ML-r2SCAN gives Co1 Cu1 Ge2 Hf2 (space group P3m1) a size of the spin polarisation at Fermi level of 1.8 %.